A machine-learned model estimated all of the following values to approximate the stated functional; they are not calculations or measurements. Some random noise has been added.

Within ML-predicted HSE06, the pairwise binding energy for Ga at a site normally held by Si paired with a single Na interstitial at nearest-neighbour distance in silicon (remark: all defects neutral) comes to 1.8 eV.
This section concerns Cu(111)/TaN-ended ε-TaN-type TaN(11-21) with an amount of Cr equivalent to 0.75 ML between film and substrate (remark: this method has passed no lab check, and failed one on pairs that react), whose relaxed separation work (lower of the values for leaving the impurity on the film or on the substrate) in ML-predicted r2SCAN+rVV10 is 3.6 J/m².
Here the binding energy (cost of moving the two defects far apart, all species neutral) for one Pd atom in an interstitial position and substitutional Pt on the Al site side by side in θ-Al2O3 is given by ML-predicted HSE06 as about 0.8 eV.
At the ML-predicted HSE06 level, the binding energy (energy released when two neutral defects form a neutral pair) for the nearest-neighbour pair of the Co interstitial and a single La vacancy in rhombohedral LaAlO3 is about 6.0 eV.
Q: What is the ML-predicted r2SCAN best-site segregation energy for the Au interstitial at the Ge(001) face beneath a layer of Ga (α-gallium) (remark: an idealized interface)? A: -2.7 eV.
ML-predicted HSE06 | the first-neighbour pair formed by Pt at an interstitial site and Sb substituting for Sn in SnO2 (P42/mnm) | pair binding energy (neutral charge states, negative if unbound) | -0.2 eV
For the neutral-pair binding energy (positive when the pair is more stable than its separate neutral parts) for interstitial Al and one Ti atom in place of a host Si atom on neighbouring sites in silicon, the ML-predicted HSE06 value is 1.4 eV.
The ML-predicted r2SCAN work of separation for an overlayer of Al(111) on molybdenum disilicide-type MoSi2(101) with N at 0.17 monolayer coverage at the buried interface (remark: not checked against measurements) is about 2.0 J/m2.
With exchange and correlation described by ML-predicted r2SCAN, the work of separation (relaxed separated slabs minus the joined interface, per unit area, with the impurity on its preferred side) for Sn(100) in contact with MoO2(-101) (tugarinovite structure) across an interface containing a sheet density of 7.4e14 S atoms per cm² (remark: not checked against measurements) is 0.3 J/m².
The table lists the ML-predicted HSE06 interstitial detachment energy (cost of moving the added interstitial far from the cluster, all species neutral) for the Be4V complex in silicon after capturing the Ag interstitial as 3.0 eV.
The work of separation obtained with ML-predicted r2SCAN for the AgMg(110)/ScB2(10-11) (aluminium diboride structure) junction incorporating O at an areal density of 2.4 nm^-2 (remark: not checked against measurements) is 1.6 J/m².
For a system consisting of Au at an interstitial site held at a vacancy whose nearest neighbours include four As in germanium, the ML-predicted HSE06 capture energy (drop in energy on adding one neutral interstitial to the neutral cluster) is 2.9 eV.
ML-predicted r2SCAN puts the interface segregation energy for an extra Al atom between lattice sites sitting between the Pd3P film and the SiGe(001) surface (remark: an idealized interface) at -3.1 eV.
